| Formula | Method | Mass density [g cm⁻³] |
|---|---|---|
| amorphous As16Se9Te75 | an ML model of a learned potential | 5.6 |
| amorphous Si75Mg25 oxynitride with 18% N | an ML model of a learned potential | 2.6 |
| a-Al26.7Si13.8O43.5N16.1 | an ML model of a learned potential | 2.8 |
| a-Mg18.3Al14.6Ta7.7O59.4 | an ML model of a learned potential | 4.4 |
| a-Si27.5La9.7O49.7N13.2 | an ML model of a learned potential | 3.7 |
| amorphous gallium-tellurium-selenium (33 at.% Ga, 25 at.% Te and 42 at.% Se) | an ML model of a learned potential | 4.8 |
| amorphous gallium-silicon-sulfur (9 at.% Ga, 25 at.% Si and 66 at.% S) | an ML model of a learned potential | 1.9 |
| a-Al20.6Si13.1La3.7O62.6 | an ML model of a learned potential | 3.1 |
| amorphous gallium-germanium-arsenic-selenium (22 at.% Ga, 14 at.% Ge, 16 at.% As and 48 at.% Se) | an ML model of a learned potential | 4.6 |
| amorphous germanium-silicon-tellurium-selenium (9 at.% Ge, 19 at.% Si, 24 at.% Te and 48 at.% Se) | an ML model of a learned potential | 3.9 |
| amorphous arsenic-antimony-selenium (11 at.% As, 21 at.% Sb and 68 at.% Se) | an ML model of a learned potential | 4.8 |
| amorphous germanium-silicon-tellurium-sulfur (8 at.% Ge, 34 at.% Si, 48 at.% Te and 10 at.% S) | an ML model of a learned potential | 3.9 |